Machine-learning estimates, not calculations

Task: estimate the ML-estimated HSE06 result for the +3 state of diffusing Nb interstitials in SrTiO3 (tetragonal).
Answer: migration barrier 2.34 eV

Q: What does surrogate r2SCAN give for Mo migration by the interstitial mechanism in Sc2O3 in Ia-3 (bixbyite, charge +1)?
A: The diffusion barrier is 2.18 eV.

Q: What does ML-estimated HSE06 give for Lu interstitial carrying total charge +1 in LiTaO3 (rhombohedral)?
A: The hopping barrier for long-range diffusion is 1.67 eV.

Q: What does ML-predicted HSE06 give for F substituting Te and migrating via a Te vacancy, q = +3 in CdTe (zinc-blende)?
A: The kinetic barrier to long-range diffusion is 1.2 eV.

Q: What does ML-predicted r2SCAN give for Sn_C bound to a nearest-neighbour C vacancy in the -1 charge state in 3C-SiC?
A: The activation energy for migration is 5.38 eV.

Q: What does ML-r2SCAN give for Sn on the Mg site paired with a Mg vacancy carrying total charge -2 in MgO (rock-salt)?
A: The kinetic barrier to long-range diffusion is 2.42 eV.

Q: What does ML-predicted r2SCAN give for W substituting N and migrating via a N vacancy in TaN in P-6m2 (WC-type)?
A: The diffusion barrier is 4.64 eV.

Q: What does ML-predicted r2SCAN give for Mn migration by the interstitial mechanism in ZnO in P63mc (wurtzite, charge +1)?
A: The migration energy is 0.73 eV.

Q: What does ML-r2SCAN give for Br_int(+1) in WS2 in P63/mmc (bulk 2H)?
A: The rate-limiting migration barrier is 0.75 eV.

Task: estimate the estimated r2SCAN result for the interstitial C atom in charge state +4 in Al2O3 (θ-phase).
Answer: diffusion barrier 1.67 eV

Task: estimate the ML-HSE06 result for W interstitial, q = +4 in TiO2 in P42/mnm (rutile).
Answer: activation energy for migration 1.72 eV

Q: What does ML-predicted r2SCAN give for W(Si) diffusing via V(Si) in C54 TiSi2?
A: The migration energy is 2.15 eV.